Estimates, from a fitted model

For each compound: ML-estimated band gap [eV]; ML-estimated energy of formation [eV/atom]; ML-estimated atomic volume [Å³]; ML-estimated polycrystalline shear modulus [GPa]; ML-estimated highest zone-centre phonon frequency [cm⁻¹]
LaNb$_{3}$F$_{6}$: 1.32 -2.71 15.0 33.2 502
B$_{0.05}$Ga$_{0.95}$As: 1.39 -0.38 22 48.2 426
Co$_{2.4}$Al$_{0.6}$O$_{4}$: 1.97 -1.76 9.3 83 711
KGeAsO5: 4.56 -1.89 13.9 39.9 987
Pr$_{2}$Ir$_{2}$Se$_{7}$: 0.77 -1.15 22 38.1 232
TiNF: 2.06 -2.43 11.1 76 750
V$_{1.94}$Cr$_{0.06}$O$_{5}$ [Pmmn, #59]: 2.06 -2.31 12.9 37.1 1015
CsPd$_{0.55}$Sn$_{0.45}$I$_{3}$: 0.98 -0.99 41 6.8 175
GeS0.92Se0.08 [Pnma]: 1.56 -0.35 21 22.4 321
BrCdNSe: 2.50 -0.23 25 10.9 1056
BaCu(IO3)4 [P1]: 2.46 -0.80 16.1 17.6 872
Na4Ca2Mg(SiN3)2: 3.39 -0.97 13.1 54 899
RbGa2AgSe4: 1.87 -0.81 28 13.8 275
K$_{1.95}$Rb$_{0.05}$TeCl$_{6}$: 2.46 -1.39 29 7.6 303
Rb$_{2}$Sn$_{0.75}$Ge$_{0.25}$Te$_{3}$: 1.06 -0.79 40 6.7 224
Y12PbO20: 4.47 -3.68 14.6 66 644
Ca$_{4}$NbTbO$_{8}$: 4.18 -3.38 13.7 65 752
BaPd$_{2}$Se$_{3}$: 1.00 -1.00 25 14.9 233
NdSi0.03Ge0.97TaO6: 4.33 -2.99 12.8 68 870
Ni$_{0.15}$Mn$_{0.85}$F$_{2}$: 7.72 -2.86 12.7 33.0 500
Ba$_{3}$Sc$_{2}$O$_{5}$Fe$_{2}$As$_{1.92}$P$_{0.08}$ [I4/mmm, #139]: 0.59 -2.45 17.4 48.7 547
FeBr$_{0.6}$Cl$_{1.4}$: 3.59 -1.08 23 12.5 327
Ho$_{4}$In$_{3}$Ag$_{15}$O$_{18}$: 2.08 -1.40 14.9 28.2 599
Ce$_{8}$Sb$_{2}$O$_{15}$: 2.63 -3.41 16.2 48.1 574
Cd$_{0.9}$Y$_{0.1}$O: 2.73 -1.59 13.8 41.1 507
K$_{3}$AgSn$_{2.91}$Ge$_{0.09}$Se$_{8}$: 1.79 -0.74 30 10.3 262
ClK$_{0.97}$Rb$_{0.03}$ [Fm$\bar{3}$m, #225]: 8.35 -2.27 32 9.2 152
MnBi$_{2}$RuSO$_{5}$: 0.71 -1.33 14.4 39.0 609
Cr$_{0.4}$V$_{0.6}$O$_{2}$: 2.57 -2.37 12.4 47.1 940
Al$_{2}$ZnSiAs$_{4}$: 2.00 -0.41 22 44.2 421
Ba$_{7.97}$Sr$_{0.03}$Si$_{4}$S$_{15}$: 3.92 -1.94 26 18.7 555
NaI1.6Br0.4: 2.38 -1.03 37 4.74 182